Output of a DFT surrogate for materials that may not exist:

Task: estimate the ML-r2SCAN with hybrid band edges result for amorphous In0.6Y0.4O1.5 on 4H-SiC (remark: a learned potential made the glass; this method failed a lab check).
Answer: CBO (In0.6Y0.4O1.5 minus 4H-SiC) -1.73 eV

Q: What does ML-r2SCAN+rVV10 with HSE06 band edges give for InN(10-10) [P63mc] with a Hf2Ge(101) [I4/mcm] overlayer (remark: this method failed a lab check)?
A: The φ_Bn is -0.81 eV.

Task: estimate the ML-r²SCAN result for HfTiPN in Cccm.
Answer: electron-phonon resistivity at 300 K 35.0 uOhm cm

Q: What does ML-r2SCAN+rVV10 give for ML GaS supported on ZrC(100)?
A: The work of separation without relaxation is 0.50 J m⁻².

Q: What does an ML model of the study of adsorption in HSE06 (starting from r2SCAN's structures) give for a (1 1 1)-oriented tetragonal NiCuTi2 surface in P4/mmm?
A: The adsorption energy E_ads of CH3 calculated with the HSE06 hybrid functional is -0.12 eV.

Q: What does ML-r2SCAN+rVV10 with HSE06 band edges give for the Ti(0001)/CaWO4(112) (scheelite type) interface?
A: The φ_Bn is 1.01 eV.

Q: What does ML-r²SCAN give for monoclinic Na5Nb2Al3O10 in C2/m?
A: The predicted E_gap is 1.43 eV.

Q: What does ML-r²SCAN give for triclinic Li3Mg5V15Ag3Os12 in P1?
A: The plasma frequency is 1.96 eV.

Task: estimate the ML-r²SCAN result for the Vac_Ag^0 defect in monoclinic NaAgS2 in C2/m (Ag-rich).
Answer: formation enthalpy 0.80 eV

Q: What does ML-r²SCAN give for tetragonal Sc5FeAg4 in P4/mmm?
A: The plasma frequency is 4.50 eV.

Q: What does ML-HSE06 + spin-orbit coupling give for the InAlAs (In content 12.5%)/AlAsSb (Sb content 68.75%) heterojunction (substrate: AlAs0.8125P0.1875(110)) (remark: this method failed a lab check)?
A: The conduction-band offset (AlAs0.3125Sb0.6875 minus In0.125Al0.875As) is -0.22 eV.

Q: What does ML-GGA-PBEsol give for rhombohedral Ba2RhCuGa6 in R-3m?
A: The predicted E_gap is 0.00 eV.

Q: What does ML-r2SCAN+rVV10 with HSE06 band edges give for Pm-3m SrZrO3(100) on F-43m GaN(110)?
A: The valence-band offset (SrZrO3 minus GaN) is -1.01 eV.

Task: estimate the ML-r2SCAN+rVV10 result for a-Ga28Ge22Si33Te17 (remark: a learned potential made the glass).
Answer: E 74 GPa

Task: estimate the ML-r2SCAN+rVV10 result for the Vac_Te^0 defect in tetragonal Cs16Hg5Te8 in P4/mmm (Te-rich).
Answer: formation enthalpy 3.36 eV

Task: estimate the ML-r²SCAN result for cubic Ni5S8 in F-43m.
Answer: shear modulus G 38.0 GPa